Machine-learning estimates, not calculations

When the nearest-neighbour configuration of an interstitial N atom and Cl occupying one C site in diamond is calculated with surrogate HSE06, the charge-conserving binding energy for Cl_C(+2) + N_i(0) → Cl_C–N_i(+2) is 3.69 eV.
When the Nb_Ga substitutional defect immediately neighbouring Mg substituting for Ga in monoclinic Ga2O3 is calculated with surrogate HSE06, the association energy for Mg_Ga(-1) + Nb_Ga(+1) → Mg_Ga–Nb_Ga(0) is 0.52 eV.
We ran estimated HSE06 on the nearest-neighbour pair of the Ta_Hf substitutional defect and one As atom in place of a host O atom in monoclinic HfO2 and found that its complex binding energy, As_O(-1) + Ta_Hf(0) → As_O–Ta_Hf(-1) is 0.5 eV.
We ran surrogate HSE06 on a vanadium-on-Si substitution adjacent to a Be-on-Si substitution in 4H-SiC and found that its binding energy for n-type limit, EF = Ec (positive if bound) is -0.84 eV.